Predictions of a model fitted to DFT for real and hypothetical materials:

crystal & space group & case & theory & formation energy of a close antisite pair [eV] \\
\hline
La$_5$GeBi$_4$ & I4/m & (La_Bi + Bi_La) defect complex, charge: 0 & ML-r²SCAN & 2.84 \\
Sc2InTe4 & C2/m & Te and Sc on each other's sites, charge: 0 & ML-r²SCAN+rVV10 & 3.85 \\
TaPd & Pmma & (Pd_Ta + Ta_Pd) defect complex, charge: 0 & ML-r²SCAN & 1.21 \\
ZnTiO3 & R-3 & Ti and Zn on each other's sites, charge: 0 & ML-r²SCAN & 0.97 \\
Cu$_2$Fe$_2$O$_5$ & Pnma & (Fe_Cu + Cu_Fe) defect complex, charge: 0 & ML-r²SCAN & 0.87 \\
V$_{12}$CoSi$_3$ & Pmmm & interchange of one Co atom and one V atom, charge: 0 & ML-r²SCAN & 0.17 \\
Ba$_4$Sc$_6$O$_{12}$Te & I$\bar{4}$3m & (Sc_Ba + Ba_Sc) defect complex, charge: 0 & ML-r²SCAN & 3.70 \\
ordered Ti$_{0.25}$Zr$_{0.75}$O$_2$ & P$\bar{1}$ & (Ti_Zr + Zr_Ti) defect complex, charge: 0 & ML-r²SCAN & -0.04 \\
Fe$_8$AuB$_8$ & Pmmn & (Fe_Au + Au_Fe) defect complex, charge: 0 & ML-r²SCAN & 0.87 \\
Y3Te2S & I4/mmm & Te and S on each other's sites, charge: 0 & ML-r²SCAN+rVV10 & 0.07 \\
LuY$_7$O$_{12}$ & I2$_1$2$_1$2$_1$ & (Lu_Y + Y_Lu) defect complex, charge: 0 & ML-r²SCAN & -0.05 \\
LaY$_2$Al$_3$Ag$_6$Rh$_2$ & Cm & (Rh_Al + Al_Rh) defect complex, charge: 0 & ML-r²SCAN & 1.02 \\
CdGa$_2$O$_2$ & P2$_1$/c & (Cd_Ga + Ga_Cd) defect complex, charge: 0 & ML-r²SCAN & 0.96 \\
Zn2GaSn3MoO11 & Cm & Zn and Sn on each other's sites, charge: 0 & ML-r²SCAN & 0.15 \\
LaNiPt & P6$_3$/mmc & (La_Ni + Ni_La) defect complex, charge: 0 & ML-r²SCAN & 3.85 \\
Sc$_2$MgIn$_5$ & Pbam & (Mg_In + In_Mg) defect complex, charge: 0 & ML-r²SCAN & 0.31 \\